The following values are all machine-learning estimates of the named functional's results, rather than calculations or measurements. Some random noise has been added.

Our ML-estimated HSE06 estimate of the binding energy (positive if they attract) (between neutral defects) for the complex formed by interstitial vanadium and Re on a lattice site in Ge is 2.5 eV.
If you need the interfacial work of separation (both surfaces relaxed, impurity retained by the one that binds it more strongly) for the nickel monoaluminide (110)/divanadium carbide (111) junction incorporating Cl at an areal density of 13.5 nm^-2 (remark: not checked against measurements), ML-estimated r2SCAN gives 1.5 J/m2.
Modelling B occupying one Si site at the plane of contact between tantalum and SiGe(110) (remark: an idealized interface) with ML-estimated r2SCAN, one finds that the best-site segregation energy (interface minus semiconductor interior) is -1.4 eV.
The table lists the ML-estimated HSE06 complex binding energy (energy cost of separating the pair) for neutral defects for the Mn–O complex (Mn(Si)–O(Si)) in zinc-blende Si0.5Ge0.5 (ordered arrangement of the alloy atoms) as 1.45 eV.
The ML-estimated HSE06 binding energy (neutral defects, positive = bound) for C on O's site next to interstitial Ru in monoclinic ZrO2 (P21/c) is 4.7 eV.
ML-estimated HSE06 Eb (isolated defects minus complex) for neutral pair from neutral constituents for a N–Zn defect pair (N_{Ge}–Zn_{i}) in α-germanium: 2.7 eV.
We consider zinc aluminate (001) covered first with Cl at 4.6 atoms per nm² and then with rhodium(001) (remark: not checked against measurements), for which the ML-estimated r2SCAN work of separation (relaxed separated slabs minus the joined interface, per unit area, with the impurity on its preferred side) is about 0.2 J/m2.
